Formula & Theory & Remark & ΔEf [eV/atom] \\
\hline
amorphous Al76Si18Ca6 oxynitride with 49% N & ML-r2SCAN+rVV10 & a learned potential made the glass & -2.2 \\
Al2O3–MgO–B2O3–Ga2O3 glass (40.3 mol% Al2O3, 45 mol% MgO, 10.1 mol% B2O3, 4.7 mol% Ga2O3) & ML-r2SCAN+rVV10 & a learned potential made the glass & -3.0 \\
Si0.68La0.25Al0.07O1.1N0.49 glass & ML-r2SCAN+rVV10 & a learned potential made the glass & -2.6 \\
amorphous P58Si19W12Ta11 & ML-r2SCAN & a learned potential made the glass & -0.2 \\
amorphous Ta42La41Nb17 oxide & ML-r2SCAN+rVV10 & a learned potential made the glass & -3.4 \\
SiO2–B2O3–TiO2 glass (54.4 mol% SiO2, 26.6 mol% B2O3, 19 mol% TiO2) & ML-r2SCAN+rVV10 & a learned potential made the glass & -2.8 \\
TiO2-Nb2O5 glass (molar ratio 87.6:12.4) & ML-r2SCAN+rVV10 & a learned potential made the glass & -3.2 \\
amorphous Zn59Si27As14 oxide & ML-r2SCAN+rVV10 & a learned potential made the glass & -2.1 \\
Al0.51Si0.28Zr0.11B0.1O0.97N0.48 glass & ML-r2SCAN+rVV10 & a learned potential made the glass & -2.4 \\
Lu0.46Zn0.21Ca0.2B0.13O0.94N0.24 glass & ML-r2SCAN+rVV10 & a learned potential made the glass & -2.7 \\
amorphous Fe67B16Y17 & ML-r2SCAN & a learned potential made the glass & 0.1 \\
amorphous Al32La28Cu21Sr19 oxide & ML-r2SCAN+rVV10 & a learned potential made the glass & -3.1 \\
B36Ti33Si20Al11 glass & ML-r2SCAN & a learned potential made the glass & -0.4 \\
amorphous Si59Mg41 oxynitride with 30% N & ML-r2SCAN+rVV10 & a learned potential made the glass & -2.4 \\
Ge31Sb31Te25Se13 glass & ML-r2SCAN+rVV10 & a learned potential made the glass & 0.0 \\
SiO2–B2O3–TiO2 glass (70.5 mol% SiO2, 15.6 mol% B2O3, 13.9 mol% TiO2) & ML-r2SCAN+rVV10 & a learned potential made the glass & -2.9 \\